Estimates, from a fitted model

Each compound, then its ML-estimated band gap E_g [eV]
cesium cerium copper oxide (CsCe2CuO4): 2.47
K0.64Sr0.998Ce0.001PO4.361: 7.21
Ba3 Ga1 I1 Se4: 2.78
MnSe0.5S0.5: 2.92
Ca3Sn0.51Sb2.49Se8: 1.10
potassium nitride (K4N23): 4.82
Mn1 O6 Pb1 S2: 3.95
As0.98P0.02F3 (R-3c, no. 167): 6.00
Ba1 O9 S1 W2: 3.79
dysprosium gallium indium oxide (Dy3Ga0.06In0.94O6): 4.56
Al3As2P (F-43m): 2.13
Cd2PbN2: 0.76
SiTe4CdAg2: 1.43
Pr1 S1 Se1 Tl1: 1.74
Br16 K4 Os2 Pd1 Rb2: 1.59
Ba2 Cl1 Ge2 O8 V1: 2.98
Cu1.6Zn1.25Sn0.98Se3.2S0.8: 1.21
TlBiTe1.98S0.02: 0.10
Zn2In2O3Te2: 1.56
strontium iron osmium oxide (Sr2FeOsO6): 1.14
Ag2MgIn0.92Ga0.08F7: 4.15
copper iodide (CuI2): 1.48
Al1 Br1 Ca3 S4: 4.11
ScAg0.85Cu0.15P2Se6: 1.52
Li7 Nb4 O24 S4 Sb1: 3.55
Cr1.4Bi0.6O3: 1.78
Hf0.98B0.02O2: 5.82
strontium silver tin sulfide (SrAg2SnS4) (R3c, no. 161): 1.66
In8S4.15Te10.85: 1.21
O4 P1 Pb1 Tl1: 3.68
Fe1 O1 P1: 0.51
Y4Cd2SiO10: 4.53